* monoclinic gallium tantalate (0 1 1) in No. 13: ML-r2SCAN meta-GGA surface energy 1.2 J/m2
* cubic Ba2CoMoO6 (2 1 0) in No. 225: ML-r2SCAN meta-GGA surface energy 1.0 J/m2
* monoclinic AgGaSi2Se6 (1 1 -1) in No. 9: ML-r2SCAN meta-GGA surface energy 0.3 J/m2
* Cu3MgTa2O9 in P-3m1, (01-12) surface: ML-r2SCAN meta-GGA surface energy 1.0 J/m2
* Ga5AsP4 in Cmc21, (530) surface: ML-r2SCAN+rVV10 surface energy 1.0 J/m2
* tetragonal Nb4ZnGe (1 1 0) in No. 124: ML-r2SCAN meta-GGA surface energy 2.4 J/m2
* orthorhombic MgAgSc6Ti8N16 (1 1 1) in No. 16: ML-r2SCAN meta-GGA surface energy 1.7 J/m2
* hexagonal Sm2OSeF2 (11-20) in No. 176: ML-r2SCAN meta-GGA surface energy 0.7 J/m2
* orthorhombic In3CuGa (0 2 1) in No. 65: ML-r2SCAN meta-GGA surface energy 0.5 J/m2
* monoclinic Mg3NiTi8F40 (1 1 2) in No. 8: ML-r2SCAN meta-GGA surface energy 0.3 J/m2
* SrMg(CO3)2 in R-3, (10-14) surface: ML-r2SCAN meta-GGA surface energy 0.5 J/m2
* triclinic NiAlMo2O8 (1 0 -1) in No. 1: ML-r2SCAN+U surface energy 0.9 J/m2